Estimated by a model fitted to DFT

polar orthorhombic HfO2, Be at a Hf site next to a vacant O site | estimated HSE06 | binding energy (positive if they attract) (Be_Hf(0) + v_O(+2) → Be_Hf–v_O(+2)): 1.88 eV